These calculated values have been blurred a little, so none is exact.

For the Mo (110)/ML WSSe (Se side down) junction, the unrelaxed work of separation at the approximate r2SCAN+rVV10 level of theory is 0.7 J/m².
The approximate r²SCAN unrelaxed work of separation for CrSi₃/amorphous ZrO₂ (remark: a learned potential made the glass) is 2.1 J/m².
When crystalline Tc₃Al/amorphous HfO₂ (remark: a learned potential made the glass) is treated with approximate r²SCAN, the unrelaxed work of separation is 1.3 J/m².
At the approximate r2SCAN+rVV10 level, the unrelaxed work of separation for monolayer Bi2Te3 on NbSe2 is about 0.06 J/m².
If you need the unrelaxed work of separation for largely disordered NiSc/amorphous ZrO₂, with 4.5 interfacial O atoms per nm² (remark: a learned potential made the glass), approximate r²SCAN gives 3.94 J/m².
The predicted unrelaxed work of separation for the 1T-TaSe₂/ML PdSe₂ junction, using approximate r2SCAN+rVV10, is 0.8 J/m².
Evaluating the unrelaxed work of separation for Zn3Ir on amorphous SiO2 (remark: a learned potential made the glass) with approximate r²SCAN gives about 0.2 J/m².
The unrelaxed work of separation for the graphite/ML Bi₂Se₃ junction, according to approximate r2SCAN+rVV10, is 0.2 J/m².
For largely disordered Ta₃Ba/amorphous HfO₂ (remark: a learned potential made the glass), we find the approximate r²SCAN unrelaxed work of separation to be about 3.35 J/m².
We consider the TaN (100)/ML PdSe₂ junction (remark: the sheet didn't stay whole), for which the approximate r2SCAN+rVV10 unrelaxed work of separation is 2.9 J/m².
Result for monolayer WSSe (S side down) on Au(100), approximate r2SCAN+rVV10 level, unrelaxed work of separation: 0.41 J/m².
According to approximate r2SCAN+rVV10, the unrelaxed work of separation for monolayer PdSe2 on Cu(110) (remark: the sheet didn't stay whole) equals about 1.7 J/m².
Q: What is the approximate r²SCAN unrelaxed work of separation for crystalline VW on amorphous Al2O3 (remark: a learned potential made the glass)? A: about 2.5 J/m².
For the unrelaxed work of separation for Au₃Ba/amorphous Al₂O₃ (remark: a learned potential made the glass), the approximate r²SCAN value is 0.7 J/m².
